Values estimated by a neural network for possibly hypothetical materials.

When Fe on Bi's site in Bi2Al4O9 in Pbam is calculated with ML-r²SCAN, against HSE06's band edges, the defect's deepest level, from the nearer band edge is 1.32 eV. We ran ML-DFT (r2SCAN) on orthorhombic In2Ca2O5 in Ima2 and found that its vibrational free energy (50 K) is 55.4 meV/atom. We ran ML-DFT (r2SCAN) on rhombohedral Ag2TeBr6 in R-3 and found that its r2SCAN gap without the coupling is 2.20 eV. When tetragonal Ta2BaGe2 in I4/mmm is calculated with ML-DFT (r2SCAN), the cohesive energy with spin-orbit coupling is 5.25 eV/atom. We ran ML-DFT (r2SCAN) on orthorhombic BeSrGe in Pnma and found that its interband ε2 (0.75 eV) is 4.95. When orthorhombic Ru2B3C in Pmm2 is calculated with ML-DFT (r2SCAN), the width of hyperbolic range is 0.120 eV. We ran ML-r²SCAN+U on rhombohedral MnCo2F6 in R3 and found that its Curie Weiss temperature is -79 K. We ran ML-DFT (r2SCAN) on La3TiCu5 in P-62m and found that its resistivity times mean free path is 21.1 ×10⁻¹⁶ Ω m².